Output of a DFT surrogate for possibly hypothetical materials (not simulated directly).

Task: estimate the ML-DFT-r2SCAN result for a-ZrO2 with a CaHf metal gate (remark: a learned potential made the glass; this method failed a lab check).
Answer: effective work function (EWF) 3.56 eV

Q: What does ML-DFT-r2SCAN give for a-Al2O3 with a W3Ni metal gate (remark: a learned potential made the glass; this method failed a lab check)?
A: The effective work function (EWF) is 4.14 eV.

Task: estimate the ML-DFT-r2SCAN result for a-SiO2 with a Zr3Mg metal gate (remark: a learned potential made the glass; this method failed a lab check).
Answer: effective work function (EWF) 3.41 eV

Task: estimate the ML-DFT-r2SCAN result for crystalline ZrMoN2 on amorphous Al2O3 with 7 O/nm² between them (remark: a learned potential made the glass; this method failed a lab check).
Answer: effective work function (EWF) 5.42 eV

Task: estimate the ML-DFT-r2SCAN result for CoZr on amorphous HfO2 (remark: a learned potential made the glass; this method failed a lab check).
Answer: effective work function (EWF) 3.54 eV

Q: What does ML-DFT-r2SCAN give for crystalline Zr3Rh on amorphous HfO2 (remark: a learned potential made the glass; this method failed a lab check)?
A: The effective work function (EWF) is 3.55 eV.

Q: What does ML-DFT-r2SCAN give for a-ZrO2 with a Ti3Tl metal gate, with 4.5 interfacial O atoms per nm² (remark: a learned potential made the glass; this method failed a lab check)?
A: The effective work function (EWF) is 3.69 eV.

Task: estimate the ML-DFT-r2SCAN result for a-HfSiO4 with an Al3Re metal gate (remark: a learned potential made the glass; this method failed a lab check).
Answer: effective work function (EWF) 3.97 eV

Task: estimate the ML-DFT-r2SCAN result for a-ZrO2 with a Ca3Si metal gate (remark: a learned potential made the glass; this method failed a lab check).
Answer: effective work function (EWF) 3.52 eV

Task: estimate the ML-DFT-r2SCAN result for a-SiO2 with a crystalline Ru metal gate (remark: a learned potential made the glass; this method failed a lab check).
Answer: effective work function (EWF) 4.59 eV

Task: estimate the ML-DFT-r2SCAN result for Fe3Tc on amorphous HfO2 with 7 O/nm² between them (remark: a learned potential made the glass; this method failed a lab check).
Answer: effective work function (EWF) 4.94 eV

Q: What does ML-DFT-r2SCAN give for a-HfO2 with a Ba3In metal gate (remark: a learned potential made the glass; this method failed a lab check)?
A: The effective work function (EWF) is 3.22 eV.

Task: estimate the ML-DFT-r2SCAN result for a-ZrO2 with a Lu3Ni metal gate, with 4.5 interfacial O atoms per nm² (remark: a learned potential made the glass; this method failed a lab check).
Answer: effective work function (EWF) 3.48 eV

Task: estimate the ML-DFT-r2SCAN result for a-HfO2 with a crystalline PdW metal gate, with 2 interfacial O atoms per nm² (remark: a learned potential made the glass; this method failed a lab check).
Answer: effective work function (EWF) 4.49 eV

Task: estimate the ML-DFT-r2SCAN result for a-HfO2 with a CoOs metal gate (remark: a learned potential made the glass; this method failed a lab check).
Answer: effective work function (EWF) 4.43 eV

Q: What does ML-DFT-r2SCAN give for a-HfO2 with a Sc3Au metal gate (remark: a learned potential made the glass; this method failed a lab check)?
A: The effective work function (EWF) is 3.34 eV.